At the ML-r2SCAN with HSE06 band edges level, Mn on Pd's site in NaPdUS3 (Cmcm) (remark: further charges may be stable) shows a (0/+) CTL above the VBM of 0.9 eV.
At the ML-DD-RSH-CAM level, the fluorine vacancy (VF) in C7H9FO3 (P212121) (remark: further charges may be stable) shows a (0/+) CTL above the VBM of 3.2 eV.
At the ML-hybrid DFT (HSE06) level, a phosphorus dopant on a silicon site (PSi) in GeSi2Te5 (C2/m) (remark: further charges may be stable) shows a (0/+) CTL above the VBM of 0.5 eV.
At the ML-hybrid DFT (HSE06) level, a calcium interstitial (Ca(i)) in Sb2OS2 (P-1) (remark: further charges may be stable) shows a (0/+) CTL above the VBM of 1.9 eV.